Q: What does ML-r²SCAN give for MoO2(SeO3) in Cc, monoclinic?
A: The max. longitudinal piezo coefficient d is 50.8 pC/N.

Task: estimate the ML-r²SCAN result for BeAl2Te4 in I-4, tetragonal.
Answer: max. longitudinal piezo coefficient d 1.8 pC/N

Task: estimate the ML-r²SCAN+rVV10 and r²SCAN result for AgZnGaS3 in Cm, monoclinic.
Answer: max. longitudinal piezo coefficient d 3.8 pC/N

Q: What does ML-r²SCAN give for Li10B14O25Br2 in F23?
A: The max. longitudinal piezo coefficient d is 0.9 pC/N.

Q: What does ML-r²SCAN give for Rb3VS4 in P-43m, cubic?
A: The max. longitudinal piezo coefficient d is 15.3 pC/N.

Task: estimate the ML-r²SCAN+U and HSE06 result for MgCrSF5 in P1, triclinic.
Answer: max. longitudinal piezo coefficient d 4.7 pC/N

Q: What does ML-r²SCAN give for ZnIn4As4Se in R3m, rhombohedral?
A: The max. longitudinal piezo coefficient d is 1.4 pC/N.

Q: What does ML-r²SCAN give for Pa3TlNiAs10O24 in P3, trigonal?
A: The max. longitudinal piezo coefficient d is 18.2 pC/N.

Task: estimate the ML-r²SCAN+U and HSE06 result for NbV3O8 in Cm, monoclinic.
Answer: max. longitudinal piezo coefficient d 5.7 pC/N

Q: What does ML-r²SCAN give for MoO2(SO3) in Cc, monoclinic?
A: The max. longitudinal piezo coefficient d is 20.2 pC/N.

Task: estimate the ML-r²SCAN+rVV10 and r²SCAN result for GaSi21Bi3Se12S36 in P3m1, trigonal.
Answer: max. longitudinal piezo coefficient d 3.4 pC/N

Task: estimate the ML-r²SCAN result for Ca7SiN6 in I2_13, cubic.
Answer: max. longitudinal piezo coefficient d 9.2 pC/N

Task: estimate the ML-r²SCAN+rVV10 and r²SCAN result for AgInTeSe in I2_12_12_1, orthorhombic.
Answer: max. longitudinal piezo coefficient d 4.7 pC/N

Task: estimate the ML-r²SCAN+rVV10 and r²SCAN result for Na2O3 in Cmc2_1, orthorhombic.
Answer: max. longitudinal piezo coefficient d 5.8 pC/N

Q: What does ML-r²SCAN+rVV10 and r²SCAN give for SbS2 in P2_1, monoclinic?
A: The max. longitudinal piezo coefficient d is 5.0 pC/N.

Task: estimate the ML-r²SCAN result for La2MgTi3O10 in I-4m2, tetragonal.
Answer: max. longitudinal piezo coefficient d 1.0 pC/N